Values estimated by a neural network for real and hypothetical materials (not calculations)

With ML-r2SCAN, we obtain for MnGeRh4Au2 [Cm, #8] a daylight transmittance of a 10 nm film of 20.3 %.
Calculations on Ir4ScHf2Sr10O23 [I-4m2, #119] with ML-r2SCAN yield a daylight transmittance of a 10 nm film of 92 %.
Calculations on Hf6ZnAs2 [P312] with ML-r2SCAN yield a daylight transmittance of a 10 nm film of 23.5 %.
Calculations on ScAg2Sn2 [I4/mmm] with ML-r2SCAN yield a daylight transmittance of a 10 nm film of 23.6 %.
Calculations on Pt3CoCa4 [Pmm2, #25] with ML-r2SCAN yield a daylight transmittance of a 10 nm film of 30.9 %.
Calculations on NiYSrBa2 [P4/mmm, #123] with ML-r2SCAN yield a daylight transmittance of a 10 nm film of 41.0 %.
Calculations on Ba4Co3Mg [Pmm2] with ML-r2SCAN yield a daylight transmittance of a 10 nm film of 33.1 %.
Calculations on VAl3MnC [I4/mmm, #139] with ML-r2SCAN yield a daylight transmittance of a 10 nm film of 24.8 %.
Calculations on Al3Ru2NiZr2Hf [Amm2, #38] with ML-r2SCAN yield a daylight transmittance of a 10 nm film of 18.2 %.
Calculations on NbCa2N2 [P-3m1, #164] with ML-r2SCAN yield a daylight transmittance of a 10 nm film of 60.8 %.
With ML-r2SCAN, we obtain for CuBa6P [R-3, #148] a daylight transmittance of a 10 nm film of 54.8 %.
Calculations on AlPdTh [P-62m, #189] with ML-r2SCAN yield a daylight transmittance of a 10 nm film of 20.4 %.
Calculations on InAlMgLa [F-43m, #216] with ML-r2SCAN yield a daylight transmittance of a 10 nm film of 15.9 %.
With ML-r2SCAN, we obtain for SrFeSn2 [Cmcm] a daylight transmittance of a 10 nm film of 27.3 %.
Calculations on Ca3Pd12Ge [P4/mmm] with ML-r2SCAN yield a daylight transmittance of a 10 nm film of 25.8 %.
Calculations on Ba4Ca6Cu3Ir2Rh10 [R-3m] with ML-r2SCAN yield a daylight transmittance of a 10 nm film of 28.4 %.
Calculations on PdScGe3 [Cmmm, #65] with ML-r2SCAN yield a daylight transmittance of a 10 nm film of 19.5 %.
With ML-r2SCAN, we obtain for Au4Co4Zn9RbCs4 [I4/m, #87] a daylight transmittance of a 10 nm film of 32.7 %.
With ML-r2SCAN, we obtain for InMg3Hf2B9 [P4mm, #99] a daylight transmittance of a 10 nm film of 29.3 %.
With ML-r2SCAN, we obtain for SnInMg2Ba [P4/nmm, #129] a daylight transmittance of a 10 nm film of 23.3 %.
Calculations on Ti2MnLa [Fm-3m] with ML-r2SCAN yield a daylight transmittance of a 10 nm film of 22.5 %.
Calculations on ThSc2CsAsTe3 [R3m, #160] with ML-r2SCAN yield a daylight transmittance of a 10 nm film of 63.4 %.
With ML-r2SCAN, we obtain for Se5GaPt [P4/mmm, #123] a daylight transmittance of a 10 nm film of 30.2 %.
Calculations on LaPd3Al2 [Cmmm] with ML-r2SCAN yield a daylight transmittance of a 10 nm film of 40.9 %.